Values estimated by a neural network for possibly hypothetical materials (not simulated directly):

Pt (001)/SrF₂ (111) (fluorite type) was studied in ML-r2SCAN+rVV10 with HSE06 band edges, where its Schottky barrier height for electrons equals 4.63 eV.
Within ML-HSE06, SrHf(PO₄)₂ (P3̄m1, trigonal) is found to have a predicted band-gap energy of 6.01 eV.
Within ML-r2SCAN with hybrid band edges, the a-Sc₀.₆Sm₀.₄O₁.₅/Si insulator-semiconductor interface (remark: a learned potential made the glass; this method failed a lab check; 4f levels left out) is found to have a conduction band offset (insulator relative to the semiconductor) of 1.68 eV.
indium gallium silicon hafnium oxide glass (Ga/(In+Ga+Si+Hf) = 0.11, Si/(In+Ga+Si+Hf) = 0.07, Hf/(In+Ga+Si+Hf) = 0.04) was studied in ML-r2SCAN+rVV10 (remark: a learned potential made the glass), where its mass density ρ_m equals 6.56 g/cm3.
amorphous P59Te41 oxide was studied in ML-r2SCAN+rVV10 (remark: a learned potential made the glass), where its mass density ρ_m equals 4.11 g/cm3.
scandium vanadium tin boride (Sc₉V₂Sn₆B₆) (P3m1, trigonal) was studied in ML-r²SCAN, where its formation energy from the elements equals -0.67 eV atom⁻¹.
the La-Ag-In compound LaAg₂In (P6₃/mmc, hexagonal) was studied in ML-r²SCAN, where its plasma frequency equals 4.01 eV.
Within ML-HSE06, Al6Sb4O15 (P3) is found to have a predicted band-gap energy of 4.12 eV.
Within ML-r²SCAN, a (010)-oriented surface of ScNbGa₂PdRh (Cm, monoclinic) is found to have a γ_surf of 1.90 J/m^2.
MgZnTe2 (Pna21) was studied in ML-r2SCAN+rVV10, where its ε(0) equals 8.6.
Within ML-r²SCAN, the Ba-In-Ga-Ir compound Ba₉In₄Ga₆Ir (C2/m, monoclinic) is found to have a shear modulus of 15.0 GPa.
Within ML-r2SCAN+rVV10, SiAlTiBOx glass (Si:Al:Ti:B = 53:25:12:10) (remark: a learned potential made the glass) is found to have a per-atom formation energy of -2.99 eV atom⁻¹.